Estimates from a network trained on simulations for real and hypothetical materials

formula, space group, system, theory, diffusion energy barrier [eV]
CoSbS3, R-3, "Sb migration by the vacancy mechanism, charge: 2, path: the easiest", ML-r²SCAN+rVV10 on a learned potential's paths, 1.09
Pb3Tl3Ge2SbO14, P321, "Pb migration by the interstitial mechanism, charge: 2, path: the easiest", ML-r²SCAN on a learned potential's paths, 0.40
InRuO4, P21/c, "In migration by the vacancy mechanism, charge: 3, path: the easiest", ML-HSE06 on a learned potential's paths, 1.77
BaMgAu, Pnma, "diffusion of interstitial Au, path: the easiest", ML-r²SCAN on a learned potential's paths, 0.45
Rb2Na2NbV3O12, P2_1, "vacancy-mediated Na self-diffusion, ion charge: 1, path: the easiest", ML-HSE06 on a learned potential's paths, 0.85
Ca6Au2Si9, Fmmm, "Ca migration by the interstitial mechanism, path: the easiest", ML-r²SCAN on a learned potential's paths, 0.72
Zn4Se3S, P-43m, "vacancy-mediated Zn self-diffusion, ion charge: 2, path: the easiest", ML-HSE06 on a learned potential's paths, 1.13
Fe2O3, R-3c, "vacancy-mediated O self-diffusion, ion charge: -2, path: the easiest", ML-r²SCAN+U on a learned potential's paths, 1.30
BeTiN2, P3m1, "Be migration by the interstitial mechanism, charge: 3, path: the easiest", ML-HSE06 on a learned potential's paths, 0.86
PbSe, Fm-3m, "diffusion of interstitial Pb, ion charge: 2, path: the easiest", ML-r²SCAN+rVV10 on a learned potential's paths, 0.72
TaBe2ZnNi9, P4/mmm, "vacancy-mediated Ta self-diffusion, path: the easiest", ML-r²SCAN on a learned potential's paths, 2.76
CsRbBaRaNp2O8, P-1, "Ba migration by the vacancy mechanism, charge: 3, path: the easiest", ML-r²SCAN on a learned potential's paths, 1.94
SrAl2O4, Pnma, "diffusion of interstitial Sr, ion charge: 2, path: the easiest", ML-HSE06 on a learned potential's paths, 1.98
CuAgAu, P-1, "diffusion of interstitial Cu, path: the easiest", ML-r²SCAN on a learned potential's paths, 0.21
CrNi3, Pm-3m, "vacancy-mediated Ni self-diffusion, path: the easiest", ML-r²SCAN on a learned potential's paths, 1.14
CdHgSe2, P-4m2, "Se migration by the interstitial mechanism, path: the easiest", ML-HSE06 on a learned potential's paths, 0.21
chalcopyrite AgGaTe2, -, "vacancy-mediated Ag self-diffusion, ion charge: 1, path: the easiest", ML-HSE06 on a learned potential's paths, 0.62
Cu2GeSiSe4, Pmn21, "Cu migration by the interstitial mechanism, charge: 1, path: the easiest", ML-r²SCAN on a learned potential's paths, 0.23
Al5CdAuS9, Fm-3m, "Cd migration by the vacancy mechanism, charge: 2, path: the easiest", ML-r²SCAN on a learned potential's paths, 0.89
BiSbTe3, P2/m, "vacancy-mediated Te self-diffusion, ion charge: -2, path: the easiest", ML-r²SCAN+rVV10 on a learned potential's paths, 1.10
Dy2CaGe4O12, P-1, "Ca migration by the vacancy mechanism, charge: 2, path: the easiest", ML-r²SCAN on a learned potential's paths, 2.46
SrTiO3, R3m, "vacancy-mediated O self-diffusion, ion charge: -2, path: the easiest", ML-HSE06 on a learned potential's paths, 0.44
ZnMgSe2, I-42d, "Zn migration by the vacancy mechanism, charge: 2, path: the easiest", ML-r²SCAN on a learned potential's paths, 1.00
Ba2Cu2SiNi5S10, P-1, "vacancy-mediated Cu self-diffusion, ion charge: 1, path: the easiest", ML-r²SCAN on a learned potential's paths, 0.86
Mn3Ga10, I4/mmm, "diffusion of interstitial Ga, path: the easiest", ML-r²SCAN on a learned potential's paths, 0.46
Gd2UN4, Pbam, "vacancy-mediated Gd self-diffusion, ion charge: 2, path: the easiest", ML-r²SCAN on a learned potential's paths, 2.20
CaCo2P2, I4/mmm, "Ca migration by the vacancy mechanism, path: the easiest", ML-r²SCAN on a learned potential's paths, 2.61
Tl2Rh2SnS6, P-31m, "diffusion of interstitial Tl, ion charge: 1, path: the easiest", ML-r²SCAN on a learned potential's paths, 0.42
CaTi2O6, Pbam, "vacancy-mediated O self-diffusion, ion charge: -2, path: the easiest", ML-r²SCAN on a learned potential's paths, 0.70
Ga3AlP4, P-43m, "Al migration by the interstitial mechanism, charge: 3, path: the easiest", ML-r²SCAN on a learned potential's paths, 1.28
BaZrGeTe5, P-1, "Ba migration by the vacancy mechanism, charge: 2, path: the easiest", ML-HSE06 on a learned potential's paths, 1.25
epsilon-Co3N, -, "vacancy-mediated N self-diffusion, path: the easiest", ML-r²SCAN on a learned potential's paths, 1.60